Machine-learning estimates, not calculations

At the ML-estimated r²SCAN+rVV10 level, ilmenite-type CaSnO3(0001) on top of TiSi2-type RuAl2(111) shows a work of separation per unit area of 1.31 J m-2. At the ML-estimated r²SCAN+rVV10 level, hcp Os(0001) on top of tetragonal Pt3Ge(112) shows a work of separation per unit area of 4.1 J m-2. According to ML-estimated r²SCAN+rVV10, orthorhombic Y4C5(010) on top of hexagonal Ru(10-10) has a work of separation per unit area of 3.93 J m-2. According to ML-estimated r²SCAN+rVV10, B2 TbMg(110) on top of wurtzite-derived Zn2PN3(100) (remark: this method failed a lab check: work of separation) has a work of separation per unit area of 2.27 J m-2. According to ML-estimated r²SCAN+rVV10, MAX-phase Ti2AlN(0001) on top of monoclinic HfSe3(001) (remark: this method failed a lab check: work of separation) has a work of separation per unit area of 3.12 J m-2. According to ML-estimated r²SCAN+rVV10, hexagonal TaSi2(10-11) on top of cubic SrTe(100) (remark: this method failed a lab check: work of separation) has a work of separation per unit area of 0.62 J m-2. According to ML-estimated r²SCAN+rVV10, bcc V(110) on top of trigonal CaI2(0001) (remark: this method failed a lab check: work of separation) has a work of separation per unit area of 0.27 J m-2. At the ML-estimated r²SCAN+rVV10 level, tetragonal Hf2Si(101) on top of fcc Pb(100) shows a work of separation per unit area of 1.97 J m-2. At the ML-estimated r²SCAN+rVV10 level, tetragonal MoO2(101) on top of cubic La(100) shows a work of separation per unit area of 3.4 J m-2. According to ML-estimated r²SCAN+rVV10, Pnma ZrPtGe(001) on Fm-3m Ni(100) has a work of separation per unit area of 4.05 J m-2. At the ML-estimated r²SCAN+rVV10 level, fcc Pb(111) on top of orthorhombic CaSO4(100) (remark: this method failed a lab check: work of separation) shows a work of separation per unit area of 0.31 J m-2. According to ML-estimated r²SCAN+rVV10, cubic LaAlO3(110) on top of monoclinic BiO2(100) has a work of separation per unit area of 1.15 J m-2. At the ML-estimated r²SCAN+rVV10 level, TaN(11-20) (P-6m2) on top of orthorhombic SrSn(010) shows a work of separation per unit area of 2.16 J m-2. At the ML-estimated r²SCAN+rVV10 level, monoclinic Ta2O5(100) on top of rhombohedral RhF3(01-12) shows a work of separation per unit area of 1.41 J m-2. At the ML-estimated r²SCAN+rVV10 level, P63/mmc C(0001) on Fm-3m Rh(111) shows a work of separation per unit area of 0.7 J m-2. At the ML-estimated r²SCAN+rVV10 level, the CaO(001)/Cd(0001) interface (remark: this method failed a lab check: a work of adhesion's change between two substrates) shows an interface separation energy of 0.63 J m-2. At the ML-estimated r²SCAN+rVV10 level, cubic SrS(100) on top of orthorhombic FeSe2(101) shows a work of separation per unit area of 0.55 J m-2. At the ML-estimated r²SCAN+rVV10 level, Fd-3m YNi2(100) on Fm-3m ScB12(100) shows a work of separation per unit area of 4.17 J m-2. According to ML-estimated r²SCAN+rVV10, B2 TbMg(110) on top of rhombohedral RbLaSe2(10-14) (remark: this method failed a lab check: work of separation) has a work of separation per unit area of 0.7 J m-2. According to ML-estimated r²SCAN+rVV10, B20 PdGa(110) on top of orthorhombic Sb2S3(100) (remark: this method failed a lab check: work of separation) has a work of separation per unit area of 0.9 J m-2. At the ML-estimated r²SCAN+rVV10 level, I4/mcm V5Si3(101) on P63/mmc Zn(10-10) shows a work of separation per unit area of 2.9 J m-2. At the ML-estimated r²SCAN+rVV10 level, Cmcm NiB(010) on P63/mmc MoSe2(0001) (remark: this method failed a lab check: work of separation) shows a work of separation per unit area of 0.79 J m-2. At the ML-estimated r²SCAN+rVV10 level, monoclinic Nb6C5(021) on top of rock-salt HoS(100) shows a work of separation per unit area of 1.93 J m-2. At the ML-estimated r²SCAN+rVV10 level, Sr(111) on MoB(110) (α-MoB structure) (remark: this method has passed no lab check, and failed one on pairs that react) shows an interface separation energy of 2.12 J m-2. According to ML-estimated r²SCAN+rVV10, P-6m2 WC(11-20) on Fm-3m RbBr(110) (remark: this method failed a lab check: work of separation) has a work of separation per unit area of 0.72 J m-2. According to ML-estimated r²SCAN+rVV10, orthorhombic Pd7Se4(010) on top of cubic RuAl(110) has a work of separation per unit area of 3 J m-2. At the ML-estimated r²SCAN+rVV10 level, cubic Nb3Pt(110) on top of cubic Yb(100) shows a work of separation per unit area of 3.11 J m-2. At the ML-estimated r²SCAN+rVV10 level, I4/mmm TaNi2(001) on P-3m1 La2O2Se(01-11) (remark: this method failed a lab check: work of separation) shows a work of separation per unit area of 1.64 J m-2. According to ML-estimated r²SCAN+rVV10, cubic LaAlO3(110) on top of cubic CdTe(110) has a work of separation per unit area of 0.46 J m-2. At the ML-estimated r²SCAN+rVV10 level, tetragonal FePd(101) on top of L12 HfIr3(100) shows a work of separation per unit area of 4.31 J m-2. At the ML-estimated r²SCAN+rVV10 level, orthorhombic NiGe(011) on top of tetragonal MoO2(100) shows a work of separation per unit area of 1.01 J m-2. According to ML-estimated r²SCAN+rVV10, hexagonal Tm(10-11) on top of tetragonal Mo3B2(201) has a work of separation per unit area of 3.8 J m-2.